Estimated by a model fitted to DFT

Compound, Functional, Remark, Interfacial work of separation [J/m²]
P-3m1 HfTe2(0001) on I4/mcm TiSb2(101), ML-predicted r2SCAN+rVV10, -, 0.5
YB₂(101̄1)/Ti₅Si₃(101̄0) stack, ML-predicted r2SCAN+rVV10, -, 3.35
P-3m1 Ta2C(01-11) on Pm-3m CoAl(100), ML-predicted r2SCAN+rVV10, -, 5.14
Ba₂PbO₄(001)/AgGaSe₂(101) stack, ML-predicted r2SCAN+rVV10, -, 0.52
ZrRh₃(100)/Pd(100) stack, ML-predicted r2SCAN+rVV10, -, 5.28
TaNi₃(010)/NaMgAs(001) stack, ML-predicted r2SCAN+rVV10, this method failed a lab check: work of separation, 1.95
Cmcm ScGe(001) on I-42d AgGaS2(110), ML-predicted r2SCAN+rVV10, this method failed a lab check: work of separation, 1.52
PbClF(001)/RuS₂(100) stack, ML-predicted r2SCAN+rVV10, -, 0.82
WSi₂(110)/TlCl(100) stack, ML-predicted r2SCAN+rVV10, this method failed a lab check: work of separation, 0.89
V₃Si(100)/GeSe(100) stack, ML-predicted r2SCAN+rVV10, this method failed a lab check: work of separation, 2.46
PbTe(110)/LaFeO₃(100) stack, ML-predicted r2SCAN+rVV10, -, 0.65
tetragonal GeO₂(101)/AgGaSe₂(110) stack, ML-predicted r2SCAN+rVV10, -, 0.78
P-3m1 Co2AlSi2(11-20) on Pm-3m TiRu(100), ML-predicted r2SCAN+rVV10, -, 4.07
Pm-3m ZrRu(100) on Im-3m Cr(110), ML-predicted r2SCAN+rVV10, -, 4.79
Pm-3m ScPt(110) on P63/mmc Er(0001), ML-predicted r2SCAN+rVV10, -, 2.81
V₃B₄(001)/RbDyS₂(0001) stack, ML-predicted r2SCAN+rVV10, this method failed a lab check: work of separation, 0.38
Im-3m V(100) on I4/mmm TaNi2(001), ML-predicted r2SCAN+rVV10, -, 4.5
I4/mmm XeF2(101) on Pm-3m PbTiO3(100), ML-predicted r2SCAN+rVV10, -, 0.79
SiTe₂(0001)/SrZnO₂(001) stack, ML-predicted r2SCAN+rVV10, this method failed a lab check: work of separation, 0.56
SrSe(100)/cubic CdSe(110) stack, ML-predicted r2SCAN+rVV10, -, 0.36
PbTe(100)/NaTmS₂(0001) stack, ML-predicted r2SCAN+rVV10, -, 0.39
V(110) on top of Mo-terminated SrMoO₃(001) (cubic perovskite type), ML-predicted r2SCAN+rVV10, "this method has passed no lab check, and failed one on pairs that react", 3.87
CoSi(100)/Hf₂S(101̄0) stack, ML-predicted r2SCAN+rVV10, -, 2.66
Fm-3m YP(100) on Pnma ZrPtGe(101), ML-predicted r2SCAN+rVV10, -, 1.74